# Surrogate-model predictions for known or invented materials

ML-r²SCAN predicts that Ga2Ti2O7 (P-1) has a mean electron effective mass of 4.6 electron masses.
ML-r²SCAN predicts that RbLaHfC₄N₈ (I4̄) has a mean electron effective mass of 1.75 electron masses.
ML-r²SCAN+rVV10 predicts that NaB₇PO₂N₇F₂ (P1̄) has a mean electron effective mass of 0.79 electron masses.
ML-r²SCAN predicts that gallium antimonate (Amm2) has a mean electron effective mass of 0.261 electron masses.